Please note that all values here are machine-learned estimates of the indicated method's results, not actual calculations or measurements. Some random noise has been added.

The neutral-state binding energy obtained with ML-estimated HSE06 for the first-neighbour pair formed by the S interstitial and the Sc interstitial in Si (Fd-3m) is about 1.41 eV.
For a single H interstitial next to Zn on a host lattice site in C (Fd-3m), the neutral binding energy (referenced to the two isolated neutral defects, positive if pairing is favoured) expected from ML-estimated HSE06 is 4.3 eV.
The binding energy obtained with ML-estimated HSE06 for the nearest-neighbour pair of Re substituting for Cu and substitutional P on the Cu site in Cu2O (remark: all defects neutral) is about 2.4 eV.
Checked the ML-estimated HSE06 complex binding energy (sum of the two neutral formation energies minus that of the neutral pair) for the V_Ca defect adjacent to interstitial F in CaF2 and got 1.9 eV.
Based on ML-estimated r2SCAN, the interfacial segregation energy (energy at the preferred interface site, taking the semiconductor interior as zero) for VRh on Si(001) with interstitial Au at the interface (remark: an idealized interface) is estimated at about -2.93 eV.
ML-estimated HSE06 predicts the pairwise binding energy for a complex of the Fe_i defect and interstitial Zn at nearest-neighbour separation in germanium (remark: all defects neutral) to be 1.39 eV.
This section concerns Si containing a single Fe interstitial attached to a vacant site bordered by four C in substitutional positions (remark: all defects neutral), whose stepwise interstitial binding energy in ML-estimated HSE06 is 1.3 eV.
